The (001) surface of GaMoCo2Ge2 (space group Cmc21) was studied in ML-DFT-r2SCAN, where its ΔE_NH<sub>3</sub>* (r2SCAN) equals -1.09 eV.
V<sub>2</sub>SiTe<sub>4</sub> (001) (space group P-1) was studied in an ML model of the study of adsorption in HSE06 (starting from r²SCAN+rVV10's structures), where its HSE06 adsorption energy of CO equals -0.13 eV.